{"compound": "TaNi2 on InP(001)", "method": "ML-r2SCAN with HSE06 band edges", "remark": "this method failed a lab check", "n-type Schottky barrier height [eV]": 0.4}
{"compound": "AlSi₂AgPt₁₂ (100) surface", "space_group": "Pmm2", "method": "ML-r2SCAN", "WF [eV]": 5.2}
{"compound": "bilayer LaBr2", "method": "ML-r2SCAN+rVV10", "remark": "this method failed a lab check", "work of separation [J/m²]": 0.20}
{"compound": "gallium phosphide (111)B/GeAsSe(001) heterojunction", "method": "ML-r2SCAN+rVV10 with HSE06 band edges", "valence band lineup (GaP measured from GeAsSe) [eV]": 1.3}
{"compound": "Zn₂AsI", "space_group": "I4̄2d", "method": "ML-r2SCAN+rVV10", "E_form [eV/atom]": -0.4}
{"compound": "monolayer SnO on Mg(10-10)", "method": "ML-r2SCAN+rVV10 with HSE06 band edges", "remark": "this method failed a lab check", "n-type Schottky barrier height [eV]": 1.5}
{"compound": "PdAu₂Pb₂", "space_group": "C2/c", "method": "ML-r2SCAN", "estimated band-gap energy [eV]": 0.0}
{"compound": "BaCa₁₃Zr₂Cr₆O₂₇", "space_group": "Cmmm", "method": "ML-r2SCAN", "electronic part of the relative permittivity (εel)": 4.3}
{"compound": "amorphous N57Hf25Zn18 oxide", "method": "ML-r2SCAN+rVV10", "remark": "a learned potential made the glass", "formation energy per atom (E_form) [eV/atom]": -2.0}
{"compound": "gold(I) iodide (001)/aluminum arsenide (110) heterojunction", "method": "ML-r2SCAN+rVV10 with HSE06 band edges", "valence band lineup (AuI measured from AlAs) [eV]": 0.5}
{"compound": "Na2SrHgF8", "space_group": "Pbcn", "method": "ML-r2SCAN", "hole eff. mass [m0]": 15}
{"compound": "ZnWO4", "space_group": "P2/c", "system": "F on O's site", "method": "ML-HSE06", "remark": "further charges may be stable", "donor level (+/0) above Ev [eV]": 3.8}